Estimated by a model fitted to DFT

At the ML-r²SCAN+rVV10 level, orthorhombic LaRh(010) on top of tetragonal Pb₂ZrTiO₆(110) [perovskite (100)] (remark: this method failed a lab check: work of separation) shows an interface separation energy of 2.58 J m⁻².
According to ML-r²SCAN+rVV10, 4H SiC(101̄0) on top of triclinic Ca₂V₂O₇(001) has an interface separation energy of 2.22 J m⁻².
At the ML-r²SCAN+rVV10 level, Ibam Na3AgO2(110) on I-42d AgGaS2(101) shows an interface separation energy of 2.01 J m⁻².
According to ML-r²SCAN+rVV10, orthorhombic Hf₃AlN(001) on top of hexagonal MoSe₂(0001) (remark: this method failed a lab check: work of separation) has an interface separation energy of 1.32 J m⁻².
At the ML-r²SCAN+rVV10 level, P6222 TaGe2(0001) on R-3c Fe2O3(0001) (remark: this method failed a lab check: work of separation) shows an interface separation energy of 2.22 J m⁻².
At the ML-r²SCAN+rVV10 level, R-3m MgAl2Se4(0001) on R-3m SrZrN2(10-14) shows an interface separation energy of 0.45 J m⁻².
At the ML-r²SCAN+rVV10 level, cubic Nb(110) on top of tetragonal Sr₄P₂O(110) (remark: this method failed a lab check: work of separation) shows an interface separation energy of 1.12 J m⁻².
According to ML-r²SCAN+rVV10, I222 Ag2BaSnSe4(010) on P63mc CdSe(10-10) has an interface separation energy of 0.43 J m⁻².
At the ML-r²SCAN+rVV10 level, Cu3Au(111) on Ca-ended CaTiO3(010) (orthorhombic perovskite structure) (remark: this method failed a lab check: a work of adhesion's change between two substrates) shows a work of interfacial separation per unit area of 0.97 J m⁻².
At the ML-r²SCAN+rVV10 level, cubic Ta₃Al₂C(110) on top of orthorhombic CaAg(001) shows an interface separation energy of 2.21 J m⁻².
At the ML-r²SCAN+rVV10 level, Fm-3m CoSi2(110) on Immm Nb3B4(001) shows an interface separation energy of 4.14 J m⁻².
At the ML-r²SCAN+rVV10 level, P6/mmm AlB2(10-12) on Im-3m Fe(100) shows an interface separation energy of 4.09 J m⁻².
At the ML-r²SCAN+rVV10 level, hexagonal InGaO₃(0001) on top of trigonal Cs₂PtC₂(101̄0) shows an interface separation energy of 0.68 J m⁻².
According to ML-r²SCAN+rVV10, hexagonal ZrB₂(101̄1) on top of cubic CaTe(100) (remark: this method failed a lab check: work of separation) has an interface separation energy of 1.31 J m⁻².
At the ML-r²SCAN+rVV10 level, cubic TaC(100) on top of cubic TiC(100) shows an interface separation energy of 4.31 J m⁻².
At the ML-r²SCAN+rVV10 level, R-3m B(10-11) on F-43m CuI(111)B shows an interface separation energy of 1.43 J m⁻².
At the ML-r²SCAN+rVV10 level, tetragonal PdHg(110) on top of rhombohedral GeSb₂Te₄(0001) (remark: this method failed a lab check: work of separation) shows an interface separation energy of 0.87 J m⁻².
According to ML-r²SCAN+rVV10, hexagonal Re(0001) on top of cubic HoMg(110) has an interface separation energy of 3.41 J m⁻².
At the ML-r²SCAN+rVV10 level, I4/mmm In(110) on I4/mmm Bi2O2Se(103) (remark: this method failed a lab check: work of separation) shows an interface separation energy of 0.65 J m⁻².
According to ML-r²SCAN+rVV10, tetragonal TaP(101) on top of hexagonal Nb₃S₄(101̄0) has an interface separation energy of 1.82 J m⁻².
At the ML-r²SCAN+rVV10 level, Fd-3m HfW2(110) on R-3m RbNdSe2(10-14) (remark: this method failed a lab check: work of separation) shows an interface separation energy of 1.7 J m⁻².
According to ML-r²SCAN+rVV10, cubic Yb(111) on top of hexagonal Hf₂S(101̄2) has an interface separation energy of 2.08 J m⁻².
According to ML-r²SCAN+rVV10, tetragonal In(101) on top of rhombohedral Ge₄As₂Te₇(0001) (remark: this method failed a lab check: work of separation) has an interface separation energy of 0.51 J m⁻².
According to ML-r²SCAN+rVV10, tetragonal Y₂BiO₂(001) on top of orthorhombic Bi₂GeO₅(110) (remark: this method failed a lab check: work of separation) has an interface separation energy of 2.53 J m⁻².